{"formula": "melt-quenched amorphous (Ga2O3)0.44(Sc2O3)0.29(La2O3)0.27", "xc": "ML-r2SCAN", "remark": "a learned potential made the glass", "estimated bandgap energy with band tails included [eV]": 3.79}
{"formula": "melt-quenched amorphous Sr0.67Si0.33O1.104N0.151", "xc": "ML-r2SCAN", "remark": "a learned potential made the glass", "estimated bandgap energy with band tails included [eV]": 2.83}
{"formula": "melt-quenched amorphous Ga3Ge26Sb12Se4S55", "xc": "ML-r2SCAN+D3", "remark": "a learned potential made the glass", "estimated band gap (tail states excluded) [eV]": 1.99}
{"formula": "amorphous Al59Sb41 oxide", "xc": "ML-HSE06", "remark": "a learned potential made the glass", "estimated bandgap energy with band tails included [eV]": 4.09}
{"formula": "melt-quenched amorphous (TiO2)0.514(SiO2)0.343(La2O3)0.143", "xc": "ML-HSE06", "remark": "a learned potential made the glass", "estimated bandgap energy with band tails included [eV]": 4.54}
{"formula": "melt-quenched amorphous Si0.7Al0.3O1.19N0.44", "xc": "ML-HSE06", "remark": "a learned potential made the glass", "estimated bandgap energy with band tails included [eV]": 4.78}
{"formula": "amorphous Si69Ta31 oxide", "xc": "ML-r2SCAN", "remark": "a learned potential made the glass", "estimated bandgap energy with band tails included [eV]": 4.17}
{"formula": "amorphous Al42Mg31Ge27 oxide", "xc": "ML-r2SCAN", "remark": "a learned potential made the glass", "estimated bandgap energy with band tails included [eV]": 3.67}